Estimated by a model fitted to DFT

ML-estimated HSE06 run on zinc-blende AlAs [F-43m], nearest-neighbour configuration of one La atom in place of a host Al atom and one Co atom in an interstitial position finished: binding energy of the complex formed via La_Al(0) + Co_i(+1) → La_Al–Co_i(+1) = 0.17 eV
ML-predicted HSE06 run on cubic diamond (C), Si at a C site next to an extra, interstitial Mn atom (remark: shallow levels aren't counted) finished: transition level above valence band (0/-1) = 4.76 eV
ML-predicted HSE06 run on wurtzite AlN, Al_i-Co_i complex finished: binding energy (positive if they attract) (between neutral defects) = 1.74 eV
estimated HSE06 run on hexagonal GaN, silicon at a nitrogen site beside substitutional arsenic on the nitrogen sublattice finished: neutral complex dissociation energy = 0.56 eV
estimated HSE06 run on Hf0.5Zr0.5O2 in hafnia's polar orthorhombic form, with Hf and Zr in alternate (001) planes, cadmium atom occupying a zirconium site next to germanium at a zirconium site (remark: shallow levels aren't counted) finished: thermodynamic charge transition level (+1/0) from the valence band = 0.65 eV
ML-estimated HSE06 run on 4H-SiC [P63mc], Ga on C's site next to Ti on Si's site (remark: shallow levels aren't counted) finished: +2/+1 thermodynamic level below the CBM = 2.97 eV
ML-HSE06 run on zinc-blende CdTe, +1 state of Ta in interstitial configuration finished: long-range migration barrier = 1.02 eV
ML-estimated HSE06 run on theta-Al2O3, first-neighbour pair formed by Cl on the O sublattice and F on the O sublattice finished: binding energy, neutral complex from neutral partners = 2.07 eV
ML-HSE06 run on α-quartz SiO2 [P3221], Cu at an interstitial site with one N atom in place of a host O atom as its nearest neighbour (remark: shallow levels aren't counted) finished: ε(+1/0) − E_V = 3.06 eV
estimated HSE06 run on zinc-blende GaAs, one Mg atom in place of a host Ga atom in the first coordination shell of the C interstitial (remark: shallow levels aren't counted) finished: +1/0 ionization level above the VBM = 0.38 eV
ML-HSE06 run on ferroelectric orthorhombic HfO2, complex of Lu substituting for Hf and an extra, interstitial O atom finished: complex binding energy for total charge +1 = 0.72 eV
surrogate HSE06 run on monoclinic ZrO2, Be on Zr's site next to Mn on Zr's site finished: binding energy (positive if they attract) (between neutral defects) = 0.78 eV
surrogate r2SCAN run on TiO2 [I41/amd], Cr migration by the interstitial mechanism, anatase, charge +1 finished: long-range migration barrier = 0.86 eV
estimated HSE06 run on diamond cubic Si [Fd-3m], Br at a site normally held by Si and Sb at a site normally held by Si on neighbouring sites finished: binding energy evaluated at the conduction band's bottom = 0.89 eV
estimated r2SCAN run on hafnon, HfSiO4, Te(O) diffusing via V(O) with charge +2 finished: energy barrier for diffusion (excluding formation) = 3.42 eV
ML-predicted HSE06 run on β-Ga2O3, single Ga interstitial next to substitutional Ti on the Ga site (remark: shallow levels aren't counted) finished: position of the +3/+1 level above the VBM = 3.63 eV
estimated HSE06 run on α-quartz GeO2 [P3121], substitutional strontium on the germanium sublattice paired with a V_Ge vacancy (remark: shallow levels aren't counted) finished: +1/0 thermodynamic level (from VBM) = 1.32 eV
estimated r2SCAN run on β-Si3N4, +1 state of I on interstitial sites finished: activation energy for migration = 0.21 eV
surrogate r2SCAN run on InP [F-43m], Te on P moving with a neighbouring V_P carrying total charge +2, zinc-blende finished: energy barrier for diffusion (excluding formation) = 2.56 eV
ML-HSE06 run on bixbyite In2O3, S in place of one O atom beside Ni on the In site finished: binding energy (positive if they attract) (Ni_In(-1) + S_O(+2) → Ni_In–S_O(+1)) = 1.93 eV
ML-r2SCAN run on zinc-blende GaSb, S on interstitial sites carrying total charge 0 finished: migration barrier = 0.85 eV
surrogate HSE06 run on h-BN, Li substituting for B paired with Mo in place of one B atom finished: binding energy (positive if they attract) (Li_B(0) + Mo_B(+1) → Li_B–Mo_B(+1)) = 2.81 eV
surrogate HSE06 run on cubic Sc2O3 [Ia-3], N substituting for O next to S replacing an O atom finished: defect-pair binding energy for N_O(+1) + S_O(+2) → N_O–S_O(+3) = 1.87 eV
ML-r2SCAN run on YOF [R-3m], migration of interstitial W, rhombohedral, charge +6 finished: migration barrier = 2.49 eV
ML-estimated HSE06 run on wurtzite BeO, complex of Si in place of one Be atom and a H interstitial (remark: shallow levels aren't counted) finished: transition level above valence band (+3/+1) = 3.24 eV
ML-predicted HSE06 run on 2H-WS2 [P63/mmc], Zn at a W site beside substitutional Cl on the S sublattice finished: energy gain upon Cl_S(+1) + Zn_W(-3) → Cl_S–Zn_W(-2) = 2.14 eV
surrogate HSE run on MgO, vanadium interstitial adjacent to O-site F (remark: shallow levels aren't counted) finished: transition level above valence band (+2/+1) = 4.93 eV
surrogate HSE06 run on wurtzite ZnO, one F atom in place of a host O atom and interstitial N side by side finished: binding energy (positive if they attract) (Fermi level at mid-gap) = 0.62 eV
surrogate HSE06 run on CaF2 [Fm-3m], P on F's site next to a vacancy of Ca finished: pair binding energy at total charge -3 = -0.19 eV